A fitted model's guesses for materials that may not exist (not simulated directly)

Crystal; Space group; System; Theory; Remark; Result
La4NiSb5; Cmcm; -; ML-r2SCAN+rVV10; -; shear modulus G 31.5 GPa
La2MnZrS6; P21/c; -; ML-HSE06; -; predicted band gap 2.25 eV
SrF2(110) on a CaSb2O6(10-11) substrate; -; -; ML-r2SCAN+rVV10; this method failed a lab check; work of separation (WoS) 0.82 J m⁻²
Mo3P(310) surface; Pm-3n; -; ML-r2SCAN; -; vacuum work function 4.29 eV
Pd/4H-SiC(0001) interface; -; -; ML-r2SCAN; -; interfacial energy -0.74 J m⁻²
Zr5Si3/InP(001) interface; -; -; ML-r2SCAN; -; interfacial energy -0.30 J m⁻²
Si-doped Ni at 900 K; -; -; ML-r2SCAN; -; free energy of grain boundary segregation -0.38 eV
FrYS2; P63/mmc; Fr migration by the interstitial mechanism, charge: 1, path: the easiest; ML-HSE06 on a learned potential's paths; -; activation energy for migration 0.20 eV